Estimates, from a fitted model

Columns: ML-estimated static dielectric constant ε_s; ML-estimated thermal conductivity [W/m·K]; ML-estimated band gap [electron volts]
LaH₄S₂NO₈: 7.2, 1.67, 6.50
cesium rhodium fluoride (Cs₃Rh₂F₉): 5.6, 1.08, 2.70
Bi₄Si₂.₇Sn₀.₃O₁₂: 17, 2.46, 4.24
ytterbium indium oxide (YbInO₃): 14, 8.7, 3.62
AgYSWO₈ (I4₁/a, tetragonal): 11, 1.58, 3.72
cadmium gallium lead sulfide (Cd₃Ga₈Pb₂S₁₇): 14, 1.05, 2.88
sodium nickel niobium oxide (NaNiNbO₄): 13, 2.58, 2.73
strontium magnesium oxide (Sr₃MgO₄): 13, 3.80, 5.39
BaMgHoNbCe₀.₀₁₈O₆.₀₃₆: 26, 2.33, 3.88
strontium manganese palladium oxide (Sr₃MnPdO₆): 13, 1.82, 1.57
TaCl₃O: 9, 1.06, 3.78
chromium niobium oxide (CrNb₂O₆): 26, 2.88, 0.85
AgNb₀.₄₇O₃Ta₀.₅₃: 410, 1.97, 2.80
cadmium gallium oxide (Cd₀.₉₇Ga₀.₀₃O) (Fm3̄m, cubic): 19, 6.2, 2.60
PS₃Tl₃: 24, 0.451, 2.02
WCu₃O₅Cl₂: 7.4, 2.13, 2.18